Machine-learning estimates, not calculations

At the ML-predicted HSE06 level, S on interstitial sites carrying total charge -2 in zinc-blende ZnTe shows a kinetic barrier to long-range diffusion of 1.21 eV.

At the ML-r2SCAN level, diffusing As interstitials [+1] in SiC in P63mc (4H) shows an energy barrier for diffusion (excluding formation) of 2.53 eV.

According to surrogate r2SCAN, the +3 state of mobile interstitial P in HfSiO4 (zircon-type) has a migration barrier of 1.83 eV.